Surrogate-model predictions

{"formula": "C", "sg": "No. 227", "case": "(As_C + N_i) complex", "xc": "surrogate HSE06", "remark": "shallow levels aren't counted", "(+2/+1) level relative to the valence band maximum [eV]": 0.45}
{"formula": "3C-SiC", "sg": "No. 216", "case": "(C_Si + Cl_C) complex", "xc": "surrogate HSE06", "remark": "shallow levels aren't counted", "(+1/0) level relative to the valence band maximum [eV]": 2.19}
{"formula": "2H-WS2", "case": "(Re_W + Sn_W) complex", "xc": "ML-estimated HSE06", "remark": "shallow levels aren't counted", "(0/-1) level relative to the valence band maximum [eV]": 0.11}
{"formula": "gallium nitride GaN", "case": "(Sr_Ga + V_Ga) complex", "xc": "ML-HSE06", "remark": "shallow levels aren't counted", "(+2/+1) level relative to the valence band maximum [eV]": 0.35}
{"formula": "magnesium oxide MgO", "case": "(La_Mg + Sc_Mg) complex", "xc": "ML-HSE06", "remark": "shallow levels aren't counted", "(+2/+1) level relative to the valence band maximum [eV]": 5.68}
{"formula": "cubic Sc2O3", "sg": "No. 206", "case": "(Cd_Sc + N_O) complex", "xc": "ML-predicted HSE06", "remark": "shallow levels aren't counted", "(0/-1) level relative to the valence band maximum [eV]": 2.33}
{"formula": "α-Al2O3", "case": "(Mo_Al + Zr_Al) complex", "xc": "surrogate HSE06", "remark": "shallow levels aren't counted", "(+4/+3) level relative to the valence band maximum [eV]": 1.14}
{"formula": "cubic CaF2", "case": "(Al_Ca + O_F) complex", "xc": "ML-estimated HSE06", "remark": "shallow levels aren't counted", "(0/-2) level relative to the valence band maximum [eV]": 9.18}
{"formula": "hafnon (HfSiO4)", "case": "(Mn_Hf + V_Si) complex", "xc": "ML-HSE06", "remark": "shallow levels aren't counted", "(-1/-2) level relative to the valence band maximum [eV]": 2.97}
{"formula": "monoclinic HfO2", "case": "(Ni_Hf + N_i) complex", "xc": "ML-predicted HSE06", "remark": "shallow levels aren't counted", "(-1/-3) level relative to the valence band maximum [eV]": 3.34}
{"formula": "aluminum nitride AlN", "case": "(O_N + O_N) complex", "xc": "estimated HSE06", "remark": "shallow levels aren't counted", "(+2/0) level relative to the valence band maximum [eV]": 4.26}
{"formula": "h-BN", "sg": "P63/mmc", "case": "C on B's site next to Cu on B's site", "xc": "ML-predicted HSE06", "remark": "shallow levels aren't counted", "(0/-1) level relative to the valence band maximum [eV]": 2.21}
{"formula": "hafnium zirconium oxide HfZrO4", "sg": "No. 7", "case": "(I_O + O_i) complex, alloy in an ordered configuration", "xc": "ML-estimated HSE06", "remark": "shallow levels aren't counted", "(+5/+3) level relative to the valence band maximum [eV]": 0.57}
{"formula": "β-Si3N4", "sg": "No. 176", "case": "(O_N + K_i) complex", "xc": "ML-estimated HSE06", "remark": "shallow levels aren't counted", "(+2/0) level relative to the valence band maximum [eV]": 2.91}
{"formula": "Ge", "case": "(Li_i + Li_i) complex", "xc": "surrogate HSE06", "remark": "shallow levels aren't counted", "(+2/0) level relative to the valence band maximum [eV]": 0.63}
{"formula": "2H-WSe2", "sg": "No. 194", "case": "(Cu_W + O_Se) complex", "xc": "surrogate HSE06", "remark": "shallow levels aren't counted", "(-2/-3) level relative to the valence band maximum [eV]": 1.34}
{"formula": "zinc oxide ZnO", "case": "(As_Zn + Si_Zn) complex", "xc": "surrogate HSE06", "remark": "shallow levels aren't counted", "(+4/+3) level relative to the valence band maximum [eV]": 0.6}
{"formula": "beta-Ga2O3", "case": "(Fe_Ga + Mn_Ga) complex", "xc": "ML-predicted HSE06", "remark": "shallow levels aren't counted", "(0/-1) level relative to the valence band maximum [eV]": 2.72}
{"formula": "ZnTe", "sg": "F-43m", "case": "In on Zn's site next to Sc on Zn's site", "xc": "ML-HSE06", "remark": "shallow levels aren't counted", "(+2/0) level relative to the valence band maximum [eV]": 1.69}
{"formula": "ceria (CeO2)", "sg": "Fm-3m", "case": "O on Ce's site next to interstitial F", "xc": "estimated HSE06", "remark": "shallow levels aren't counted", "(+2/+1) level relative to the valence band maximum [eV]": 0.51}
{"formula": "α-SnO", "case": "(B_Sn + Si_Sn) complex", "xc": "estimated HSE06", "remark": "shallow levels aren't counted", "(+1/0) level relative to the valence band maximum [eV]": 0.43}
{"formula": "monoclinic ZrO2", "sg": "No. 14", "case": "(V_O + Be_i) complex", "xc": "surrogate HSE06", "remark": "shallow levels aren't counted", "(+4/+2) level relative to the valence band maximum [eV]": 2.93}
{"formula": "α-quartz SiO2", "case": "(V_O + Cu_i) complex", "xc": "surrogate HSE06", "remark": "shallow levels aren't counted", "(+4/+3) level relative to the valence band maximum [eV]": 0.42}
{"formula": "c-In2O3", "case": "(Mn_In + Mo_In) complex", "xc": "ML-estimated HSE06", "remark": "shallow levels aren't counted", "(+3/+2) level relative to the valence band maximum [eV]": 1.67}
{"formula": "sinoite (Si2N2O)", "case": "(Mo_Si + Ni_Si) complex", "xc": "estimated HSE06", "remark": "shallow levels aren't counted", "(-2/-3) level relative to the valence band maximum [eV]": 5.91}
{"formula": "anatase TiO2", "sg": "I41/amd", "case": "Se on O's site next to Zn on Ti's site", "xc": "surrogate HSE06", "remark": "shallow levels aren't counted", "(+2/0) level relative to the valence band maximum [eV]": 1.93}
{"formula": "diamond cubic Si", "sg": "Fd-3m", "case": "interstitial Cr next to interstitial Mn", "xc": "surrogate HSE06", "remark": "shallow levels aren't counted", "(+2/+1) level relative to the valence band maximum [eV]": 0.37}
{"formula": "aluminum arsenide AlAs", "case": "(V_As + Na_i) complex", "xc": "surrogate HSE06", "remark": "shallow levels aren't counted", "(+2/0) level relative to the valence band maximum [eV]": 0.91}
{"formula": "indium phosphide InP", "case": "(Ga_P + Te_P) complex", "xc": "ML-predicted HSE06", "remark": "shallow levels aren't counted", "(+2/+1) level relative to the valence band maximum [eV]": 0.28}
{"formula": "CuAu-I ordered InGaAs2", "sg": "No. 115", "case": "(Sb_In + Ti_Ga) complex, alloy in an ordered configuration", "xc": "ML-estimated HSE06", "remark": "shallow levels aren't counted", "(+3/+1) level relative to the valence band maximum [eV]": 0.55}